# Predictions of a model fitted to DFT for possibly hypothetical materials (not simulated directly)

formula & symmetry & system & theory & remark & result \\
\hline
ScPtSi & No. 187 & neutral Sc vacancy (VSc), Sc-rich regime & ML-r2SCAN & - & ΔE$_f$ 4.03 eV \\
Rh$_2$TiGe & No. 194 & - & ML-r2SCAN+rVV10 & - & bulk modulus K 212 GPa \\
Na$_{10}$SrSn$_{12}$ & No. 217 & (100) surface & ML-r2SCAN & - & surface energy σ 0.37 J/m^2 \\
pyrite-type PtAs$_2$(100) contacted by body-centered cubic Nb(110) & - & - & ML-r2SCAN+rVV10 with HSE06 band edges & this method failed a lab check & E$_c$ − E$_F$ at the interface 0.30 eV \\
BaMg$_2$N$_2$ & No. 164 & (10-11) surface, from the bulk band edges & ML-r2SCAN & - & E$_{vac}$ − E$_{VBM}$ 2.48 eV \\
2L-CrPSe$_4$ & - & - & ML-r2SCAN+rVV10 & this method failed a lab check & reversible work of separation per unit interface area 0.266 J/m^2 \\
Zn$_{0.625}$Mg$_{0.375}$S$_{0.5625}$Se$_{0.4375}$–SiGe (Ge content 50%) heterointerface, (001) orientation, at the in-plane lattice constant of GaAs & - & - & ML-HSE06 + SOC & this method failed a lab check & conduction band offset (Si$_{0.5}$Ge$_{0.5}$ relative to Zn$_{0.625}$Mg$_{0.375}$S$_{0.5625}$Se$_{0.4375}$) -0.29 eV \\
Rb$_3$LiAl$_2$P$_2$S$_9$ & No. 146 & - & ML-r2SCAN & - & rigidity modulus 8.0 GPa \\
glassy Sn$_{26.1}$Zn$_{7.1}$Ge$_{2.5}$O$_{64.3}$ & - & - & ML-r2SCAN with HSE06's shift & a learned potential made the glass; this method failed a lab check & estimated Tauc bandgap E$_g$ 2.23 eV \\
glassy Ta$_{24.2}$Pb$_{7.6}$O$_{68.2}$ & - & - & ML-r2SCAN with HSE06's shift & a learned potential made the glass; this method failed a lab check & estimated Tauc bandgap E$_g$ 4.32 eV \\
CaPtO$_2$ & No. 12 & - & ML-r2SCAN & - & ε$_{elec}$ from r2SCAN 5.54 \\
glassy Ta$_{20.4}$Si$_{5.1}$Hf$_{4.5}$O$_{70.1}$ & - & - & ML-r2SCAN & a learned potential made the glass & static dielectric constant 14.5 \\
Zn$_{0.5625}$Cd$_{0.4375}$S$_{0.3125}$Se$_{0.6875}$–GaAs heterointerface, (001) orientation, at the in-plane lattice constant of GaAs & - & - & ML-HSE06 + SOC & this method failed a lab check & conduction band offset (GaAs relative to Zn$_{0.5625}$Cd$_{0.4375}$S$_{0.3125}$Se$_{0.6875}$) 0.26 eV \\
Mg2Ti3O8 & P63mc & interstitial H & an ML model of the study of a defect (r2SCAN, against HSE06's band edges) & further charges may be stable & energy of formation of the defect with the Fermi energy at the gap centre, in the growth limit that favours it -0.69 eV \\
AgSbO$_3$–La$_{0.5}$Bi$_{0.5}$AlO$_3$ heterointerface, (001) orientation, at the in-plane lattice constant of NdGaO$_3$ & - & - & an ML model of a dielectric-dependent hybrid + SOC & this method failed a lab check & conduction band offset (La$_{0.5}$Bi$_{0.5}$AlO$_3$ relative to AgSbO$_3$) 2.79 eV \\
KLaZnSe$_3$ & No. 63 & antisite La on the K sublattice (LaK) & ML-HSE06 & further charges may be stable & ε(0/+) − E$_v$ 2.65 eV \\